At the ML-r2SCAN level, Ni3Ti on a-Al2O3, with 4.5 O/nm² at the interface (remark: a learned potential made the glass; this method failed a lab check) shows an effective metal work function of 4.69 eV.
At the ML-r2SCAN level, crystalline Pd on a-HfO2 (remark: a learned potential made the glass; this method failed a lab check) shows an effective metal work function of 5.17 eV.
At the ML-r2SCAN level, Cu3Lu on amorphous Al2O3 (remark: a learned potential made the glass; this method failed a lab check) shows an effective metal work function of 3.65 eV.
At the ML-r2SCAN level, PbZr on amorphous ZrO2 (remark: a learned potential made the glass; this method failed a lab check) shows an effective metal work function of 3.75 eV.
According to ML-r2SCAN, crystalline TaBeN2 on a-ZrO2 (remark: a learned potential made the glass; this method failed a lab check) has an effective metal work function of 3.86 eV.
At the ML-r2SCAN level, Ca3Y on a-Al2O3 (remark: a learned potential made the glass; this method failed a lab check) shows an effective metal work function of 3.28 eV.
According to ML-r2SCAN, Pb3Ca on a-ZrO2 (remark: a learned potential made the glass; this method failed a lab check) has an effective metal work function of 3.64 eV.
According to ML-r2SCAN, crystalline VWN2 on a-Al2O3 (remark: a learned potential made the glass; this method failed a lab check) has an effective metal work function of 3.79 eV.
At the ML-r2SCAN level, NiTi on a-SiO2 (remark: a learned potential made the glass; this method failed a lab check) shows an effective metal work function of 3.87 eV.
At the ML-r2SCAN level, crystalline W3Ca on a-HfO2, with 7 O/nm² at the interface (remark: a learned potential made the glass; this method failed a lab check) shows an effective metal work function of 3.49 eV.
According to ML-r2SCAN, crystalline RuNbN2 on a-HfO2, with 2 O/nm² at the interface (remark: a learned potential made the glass; this method failed a lab check) has an effective metal work function of 4.63 eV.
According to ML-r2SCAN, AlRu on a-HfSiO4 (remark: a learned potential made the glass; this method failed a lab check) has an effective metal work function of 4.14 eV.
At the ML-r2SCAN level, crystalline Ru3Nb on a-HfO2, with 2 O/nm² at the interface (remark: a learned potential made the glass; this method failed a lab check) shows an effective metal work function of 4.37 eV.
At the ML-r2SCAN level, Cd3Ta on a-Al2O3 (remark: a learned potential made the glass; this method failed a lab check) shows an effective metal work function of 3.84 eV.
According to ML-r2SCAN, ZrW on amorphous ZrO2 (remark: a learned potential made the glass; this method failed a lab check) has an effective metal work function of 3.72 eV.
According to ML-r2SCAN, largely disordered Hf3Cu on a-Al2O3 (remark: a learned potential made the glass; this method failed a lab check) has an effective metal work function of 3.66 eV.
According to ML-r2SCAN, MoW on a-HfSiO4 (remark: a learned potential made the glass; this method failed a lab check) has an effective metal work function of 4.18 eV.
According to ML-r2SCAN, SnNi on a-Al2O3, with 4.5 O/nm² at the interface (remark: a learned potential made the glass; this method failed a lab check) has an effective metal work function of 5.17 eV.
At the ML-r2SCAN level, Sb3Tl on amorphous SiO2 (remark: a learned potential made the glass; this method failed a lab check) shows an effective metal work function of 3.91 eV.
At the ML-r2SCAN level, ZrSn on amorphous Al2O3 (remark: a learned potential made the glass; this method failed a lab check) shows an effective metal work function of 3.93 eV.
According to ML-r2SCAN, Mg3Ti on a-HfSiO4, with 2 O/nm² at the interface (remark: a learned potential made the glass; this method failed a lab check) has an effective metal work function of 3.73 eV.
According to ML-r2SCAN, Ru3Co on amorphous ZrO2 (remark: a learned potential made the glass; this method failed a lab check) has an effective metal work function of 4.50 eV.
According to ML-r2SCAN, crystalline Ta3ZrC4 on a-Al2O3 (remark: a learned potential made the glass; this method failed a lab check) has an effective metal work function of 3.80 eV.
According to ML-r2SCAN, CrHf on a-ZrO2 (remark: a learned potential made the glass; this method failed a lab check) has an effective metal work function of 3.72 eV.